Rough figures, taken from calculations and perturbed at random

Q: What does approximate HSE06 hybrid DFT give for an aluminum-for-zirconium substitution neighboring interstitial hydrogen in m-ZrO2?
A: The binding energy Eb (Al_Zr^{-} + H_i^{+} → (Al_Zr-H_i)^{0}, energy cost of separating the pair) is 1.03 eV.